Estimated by a model fitted to DFT

formula & space group & case & theory & result \\
\hline
SnO2 & P42/mnm & migration of interstitial N, rutile, charge -1 & ML-estimated r2SCAN & energy barrier for diffusion (excluding formation) 1.57 eV \\
wurtzite GaN & - & first-neighbour pair formed by the Y-on-Ga substitution and Si substituting for N & ML-estimated HSE06 & pair binding energy at total charge +3 0.87 eV \\
wurtzite BeO & - & C at an interstitial site with Zn at a site normally held by Be as its nearest neighbour & ML-estimated HSE06 & binding energy of the +1 complex 0.49 eV \\
YF3 & - & Se on interstitial sites, q = -2, orthorhombic & ML-r2SCAN & hopping barrier for long-range diffusion 1.04 eV \\